Estimates, from a fitted model

# ML-estimated modulus of rigidity [gigapascals]; ML-estimated volume per atom [Å³]
CH2O5Zn2 [Imm2] = 25, 10.19
Ca6Si7Ni3O23 = 39, 12.48
Ta0.9Zr0.1C0.98 = 220, 11.17
Al2Ge3Ru3O12 = 90, 10.23
AlH2 = 16, 11.37
Ba0.982Mn0.018O2H2 = 17, 12.85
LaAs2IO4 = 26, 18.49
Tl2Se3 = 9, 28.1